Estimated by a model fitted to DFT

rutile TiO2, Al_int with charge +1 by surrogate HSE06 -> diffusion barrier 1.22 eV
α-quartz SiO2, vacancy-assisted Te on O sites (with V_O) with charge 0 by ML-predicted r2SCAN -> migration energy 4.83 eV
wurtzite BeO, Re on interstitial sites with charge +1 by surrogate HSE06 -> migration barrier 2.14 eV
Sc2O3 (Ia-3), interstitially diffusing Se carrying total charge +6, bixbyite by ML-estimated r2SCAN -> migration barrier 2.71 eV